Estimates from a network trained on simulations for materials that may not exist (not first-principles results):

Within ML-HSE06 with spin–orbit coupling, the In<sub>0.125</sub>Al<sub>0.875</sub>As<sub>0.5</sub>P<sub>0.5</sub>–GaAs<sub>1−x</sub>P<sub>x</sub> (x = 0.1875) heterointerface, coherently strained to (001)-oriented GaAs (remark: this method failed a lab check) is found to have a VBO (In<sub>0.125</sub>Al<sub>0.875</sub>As<sub>0.5</sub>P<sub>0.5</sub> relative to GaAs<sub>0.8125</sub>P<sub>0.1875</sub>) of -0.64 eV. the In<sub>x</sub>Ga<sub>1−x</sub>As (x = 0.4375)–In<sub>0.25</sub>Al<sub>0.625</sub>Ga<sub>0.125</sub>As<sub>0.1875</sub>P<sub>0.8125</sub> heterointerface, coherently strained to (110)-oriented Ge was studied in ML-HSE06 with spin–orbit coupling (remark: this method failed a lab check), where its VBO (In<sub>0.4375</sub>Ga<sub>0.5625</sub>As relative to In<sub>0.25</sub>Al<sub>0.625</sub>Ga<sub>0.125</sub>As<sub>0.1875</sub>P<sub>0.8125</sub>) equals 0.89 eV. the Si<sub>1−x</sub>Ge<sub>x</sub> (x = 0.4375)–Si<sub>0.5</sub>Ge<sub>0.375</sub>Sn<sub>0.125</sub> heterointerface, coherently strained to (001)-oriented Ge was studied in ML-HSE06 with spin–orbit coupling (remark: this method failed a lab check), where its VBO (Si<sub>0.5625</sub>Ge<sub>0.4375</sub> relative to Si<sub>0.5</sub>Ge<sub>0.375</sub>Sn<sub>0.125</sub>) equals -0.08 eV. the CdSe<sub>1−x</sub>Te<sub>x</sub> (x = 0.125)–MgTe heterointerface, coherently strained to (110)-oriented CdTe was studied in ML-HSE06 with spin–orbit coupling (remark: this method failed a lab check), where its VBO (CdSe<sub>0.875</sub>Te<sub>0.125</sub> relative to MgTe) equals 0.24 eV. the Ge–AlAs<sub>1−x</sub>Sb<sub>x</sub> (x = 0.8125) heterointerface, coherently strained to (001)-oriented GaAs was studied in ML-HSE06 with spin–orbit coupling (remark: this method failed a lab check), where its VBO (Ge relative to AlAs<sub>0.1875</sub>Sb<sub>0.8125</sub>) equals 0.12 eV. In0.5625Al0.4375As/InAs0.4375P0.5625 on InP(110) was studied in ML-HSE06 with spin–orbit coupling (remark: this method failed a lab check), where its VBO (In<sub>0.5625</sub>Al<sub>0.4375</sub>As relative to InAs<sub>0.4375</sub>P<sub>0.5625</sub>) equals -0.07 eV. the GaAs<sub>1−x</sub>Sb<sub>x</sub> (x = 0.5)–GaAs heterointerface, coherently strained to (001)-oriented InP was studied in ML-HSE06 with spin–orbit coupling (remark: this method failed a lab check), where its VBO (GaAs<sub>0.5</sub>Sb<sub>0.5</sub> relative to GaAs) equals 0.20 eV. Within ML-HSE06 with spin–orbit coupling, Al0.0625Ga0.9375As0.1875Sb0.8125/In0.125Al0.875As0.4375Sb0.5625 on InP(001) (remark: this method failed a lab check) is found to have a VBO (Al<sub>0.0625</sub>Ga<sub>0.9375</sub>As<sub>0.1875</sub>Sb<sub>0.8125</sub> relative to In<sub>0.125</sub>Al<sub>0.875</sub>As<sub>0.4375</sub>Sb<sub>0.5625</sub>) of 0.58 eV. the In<sub>x</sub>Ga<sub>1−x</sub>As (x = 0.875)–AlAs<sub>1−x</sub>Sb<sub>x</sub> (x = 0.375) heterointerface, coherently strained to (001)-oriented In<sub>0.875</sub>Al<sub>0.125</sub>As was studied in ML-HSE06 with spin–orbit coupling (remark: this method failed a lab check), where its VBO (In<sub>0.875</sub>Ga<sub>0.125</sub>As relative to AlAs<sub>0.625</sub>Sb<sub>0.375</sub>) equals 0.02 eV. Within ML-HSE06 with spin–orbit coupling, the Al<sub>x</sub>Ga<sub>1−x</sub>As (x = 0.875)–In<sub>0.1875</sub>Ga<sub>0.8125</sub>As<sub>0.75</sub>P<sub>0.25</sub> heterointerface, coherently strained to (110)-oriented GaAs (remark: this method failed a lab check) is found to have a VBO (Al<sub>0.875</sub>Ga<sub>0.125</sub>As relative to In<sub>0.1875</sub>Ga<sub>0.8125</sub>As<sub>0.75</sub>P<sub>0.25</sub>) of -0.44 eV. the Al<sub>x</sub>Ga<sub>1−x</sub>P (x = 0.125)–Si<sub>1−x</sub>Ge<sub>x</sub> (x = 0.65625) heterointerface, coherently strained to (110)-oriented Ge was studied in ML-HSE06 with spin–orbit coupling (remark: this method failed a lab check), where its VBO (Al<sub>0.125</sub>Ga<sub>0.875</sub>P relative to Si<sub>0.34375</sub>Ge<sub>0.65625</sub>) equals -0.74 eV. Within ML-HSE06 with spin–orbit coupling, In0.625Ga0.375As0.25P0.75/AlAs on In0.5Ga0.5As(001) (remark: this method failed a lab check) is found to have a VBO (In<sub>0.625</sub>Ga<sub>0.375</sub>As<sub>0.25</sub>P<sub>0.75</sub> relative to AlAs) of 0.16 eV. the GaAs<sub>1−x</sub>Sb<sub>x</sub> (x = 0.3125)–Al<sub>0.1875</sub>Ga<sub>0.8125</sub>As<sub>0.75</sub>Sb<sub>0.25</sub> heterointerface, coherently strained to (001)-oriented In<sub>0.25</sub>Al<sub>0.75</sub>As was studied in ML-HSE06 with spin–orbit coupling (remark: this method failed a lab check), where its VBO (GaAs<sub>0.6875</sub>Sb<sub>0.3125</sub> relative to Al<sub>0.1875</sub>Ga<sub>0.8125</sub>As<sub>0.75</sub>Sb<sub>0.25</sub>) equals 0.17 eV. the In<sub>0.375</sub>Al<sub>0.5625</sub>Ga<sub>0.0625</sub>N–Al<sub>x</sub>Ga<sub>1−x</sub>N (x = 0.875) heterointerface, coherently strained to (0001)-oriented GaN was studied in ML-HSE06 with spin–orbit coupling (remark: this method failed a lab check), where its VBO (In<sub>0.375</sub>Al<sub>0.5625</sub>Ga<sub>0.0625</sub>N relative to Al<sub>0.875</sub>Ga<sub>0.125</sub>N) equals 0.60 eV. Within ML-HSE06 with spin–orbit coupling, the Ge–Al<sub>0.625</sub>Ga<sub>0.375</sub>As<sub>0.875</sub>Sb<sub>0.125</sub> heterointerface, coherently strained to (001)-oriented GaAs (remark: this method failed a lab check) is found to have a VBO (Ge relative to Al<sub>0.625</sub>Ga<sub>0.375</sub>As<sub>0.875</sub>Sb<sub>0.125</sub>) of 0.71 eV. the Zn<sub>x</sub>Cd<sub>1−x</sub>Se (x = 0.25)–ZnTe heterointerface, coherently strained to (001)-oriented InP was studied in ML-HSE06 with spin–orbit coupling (remark: this method failed a lab check), where its VBO (Zn<sub>0.25</sub>Cd<sub>0.75</sub>Se relative to ZnTe) equals -0.93 eV.